Estimates, from a fitted model

Columns: ML-estimated ε_0; ML-estimated tensile modulus [GPa]; ML-estimated Debye temperature [K]; ML-estimated highest phonon frequency [THz]
F12RuSN4Cl2O2, 3.73, 13.5, 174, 48
La2Bi3RuO12 (Pnma), 26.8, 120, 311, 21
LiEuNb2O7, 27.3, 166, 439, 26
AlVSe2, 10.8, 79, 275, 12
Sr2EuNbO6, 31.5, 165, 405, 23
CoMoIrO6, 13.5, 157, 394, 25
Na0.98K0.02ZnF3, 9.8, 82, 424, 15
Ca5Ta4O15, 36.4, 196, 449, 27
Ba5Ta2P2O15, 14.4, 112, 337, 32
Ca2Tb2CdSi2O10, 13.8, 143, 461, 28
HfPtO4, 14.4, 236, 408, 23
TbCS3, 12.1, 64, 281, 31
PbSb2Sc6Se13, 33.4, 67, 234, 8.4
NaPH4O5, 5.3, 42.1, 423, 94
Gd1.2Nd0.8Co2GeO7, 16.4, 162, 434, 22
AgGdF4, 9.4, 68, 270, 13